Machine-learning estimates, not calculations

C2/m BaBiO3(10-1) on Pnnm CaCl2(010)
functional: estimated r²SCAN+rVV10
work of separation per unit area: 0.8 J m⁻²